# Predictions of a model fitted to DFT for possibly hypothetical materials

Compound & Space group & Functional & Plasma frequency [eV] \\
\hline
tetragonal K1 Mn1 Se2 & I-4m2, No. 119 & ML-r2SCAN meta-GGA & 2.23 \\
trigonal Cu1 La2 Pd3 & P-3m1, No. 164 & ML-r2SCAN meta-GGA & 3.37 \\
monoclinic Fe2Se3 (iron(III) selenide) & C2/m, No. 12 & ML-r2SCAN meta-GGA & 1.19 \\
orthorhombic Al3 Mn1 P1 & Imma, No. 74 & ML-r2SCAN meta-GGA & 2.34 \\
FeNb2Zr2 & I4/mmm & ML-r2SCAN meta-GGA & 4.50 \\
tetragonal In1 La8 Sb1 Zn6 & P42/nmc, No. 137 & ML-r2SCAN meta-GGA & 2.53 \\
Pd5Zn2PbB2 & P4/mbm & ML-r2SCAN meta-GGA & 4.37 \\
tetragonal Au3 Cu4 Pt1 & I4/mmm, No. 139 & ML-r2SCAN meta-GGA & 6.69 \\
monoclinic ordered ScPtSi1.5Sn0.5 & Cm, No. 8 & ML-r2SCAN meta-GGA & 3.30 \\
Nb18V12Fe25Si2Mo3 & C2/m & ML-r2SCAN meta-GGA & 2.13 \\
tetragonal ordered BaSn3.5Ge0.5 & P-4m2, No. 115 & ML-r2SCAN meta-GGA & 4.85 \\
monoclinic Ga3 Ni2 Sr2 & C2/m, No. 12 & ML-r2SCAN meta-GGA & 3.72 \\